Estimates from a network trained on simulations (not first-principles results)

ML-HSE06+SOC run on AlAsSb (Sb content 12.5%)/GaPSb (Sb content 50%) heterostructure, pseudomorphic on InP(001) (remark: this method failed a lab check) finished: valence-band edge of the first layer above that of the second layer = -0.58 eV
ML-r²SCAN with HSE06 band edges run on SbNOF6 (space group P21), Sb on F's site, in the growth that favours it most (remark: further charges may be stable) finished: formation energy for EF in the middle of the band gap = 4.03 eV
ML-r²SCAN+rVV10 with HSE06 band edges run on Ca2N/1L-TiS3 (remark: this method failed a lab check) finished: electron barrier height = 0.13 eV
ML-RPBE run on Ti2ZnAl (space group P4/mmm, No. 123), (110) facet finished: ΔE_OH* (RPBE) = -1.37 eV
ML-r2SCAN run on Sc2BAlO6 (space group P2_1/c, No. 14) (remark: without LO-TO splitting) finished: ω_max(Γ) = 955 1/cm
ML-r²SCAN+rVV10 with HSE06 band edges run on Cu2CdSiTe4(103) [I-42m] on a Sr2OSe(001) [P4/nmm] substrate finished: valence-band edge of the film above that of the substrate = 0.98 eV
ML-r2SCAN run on NaAlSe2 (space group I4/mcm, No. 140) finished: high-frequency dielectric constant = 4.96
ML-r²SCAN+U, with HSE06's ε∞ run on Co2MnO6 (space group P-1, No. 2) finished: static dielectric constant κ = 12.4
ML-r²SCAN with HSE06 band edges run on ScBO3 (space group R-3c, No. 167), fluorine on the oxygen site (F_{O}), in the growth that favours it most (remark: further charges may be stable) finished: formation energy for EF in the middle of the band gap = 0.17 eV
ML-r²SCAN+rVV10 run on Cmcm CaAg(001) on C2/m In2O3(100) (remark: this method failed a lab check) finished: work of separation W_sep = 1.82 J/m²
an ML model of the study of a defect (r²SCAN, against HSE06's band edges, with one trapped carrier's self-interaction removed) run on Sr2SnO4 (space group P4_2/ncm, No. 138), interstitial hydrogen atom (H_{i}) (remark: further charges may be stable) finished: defect formation energy at mid-gap under the most favorable growth conditions = 0.41 eV
ML-r2SCAN run on Mg2Ta3In3Te7 (space group P4/nmm) finished: bulk modulus K = 41.5 GPa
ML-r²SCAN+rVV10 run on Cd(10-10)/1L-PtS2 finished: ideal work of separation (unrelaxed) = 0.51 J/m²
ML-r²SCAN+rVV10 with HSE06 band edges run on Fm-3m LiF(100) on F-43m SiC(110) finished: valence-band edge of the film above that of the substrate = -5.36 eV
ML-r2SCAN run on SrNiZn3 (space group Cmcm, No. 63), paired Zn-on-Ni and Ni-on-Zn antisites, charge: 0 finished: swap energy ΔE_swap for two nearby atoms = 0.30 eV
ML-r2SCAN run on Na2MgSnSi4O12 (space group P2/c, No. 13), (11-1) facet, from the bulk band edges finished: ionization potential = 7.43 eV